# ML estimates for real and hypothetical materials (not calculations)

At the ML-r2SCAN level, a neutral missing Nb atom (V<sub>Nb</sub>) in monoclinic Ca<sub>4</sub>Nb<sub>2</sub>O<sub>9</sub> in P2<sub>1</sub>/c (Nb-rich conditions) shows a formation energy of 15.0 eV.
According to ML-PBEsol, a neutral missing S atom (V<sub>S</sub>) in tetragonal KSr<sub>3</sub>Ir<sub>2</sub>Si<sub>2</sub>S<sub>12</sub> in P4<sub>2</sub>/n (S-rich conditions) has a formation energy of 0.6 eV.
According to ML-r2SCAN, a neutral missing Ta atom (V<sub>Ta</sub>) in cubic Zr<sub>3</sub>TaN<sub>4</sub> in Pm-3m (Ta-rich conditions) has a formation energy of 0.1 eV.
At the ML-r2SCAN level, a neutral missing N atom (V<sub>N</sub>) in monoclinic Nb<sub>4</sub>Al<sub>2</sub>CN in Pm (N-rich conditions) shows a formation energy of 3.1 eV.
At the ML-r2SCAN+rVV10 level, a neutral missing P atom (V<sub>P</sub>) in monoclinic Na<sub>2</sub>ScPSe<sub>4</sub> in P2/m (P-rich conditions) shows a formation energy of 1.4 eV.
According to ML-r2SCAN, a neutral Pt vacancy in Pt2GeSi in Pmn21 (Pt-rich) has a formation energy of 1.7 eV.
At the ML-r2SCAN level, a neutral missing Hg atom (V<sub>Hg</sub>) in tetragonal CaHg<sub>4</sub> in I4/m (Hg-rich conditions) shows a formation energy of 0.4 eV.
At the ML-r2SCAN+U level, a neutral missing O atom (V<sub>O</sub>) in monoclinic H<sub>2</sub>Mn<sub>3</sub>Ir<sub>3</sub>O<sub>10</sub> in C2/c (O-rich conditions) shows a formation energy of 3.0 eV.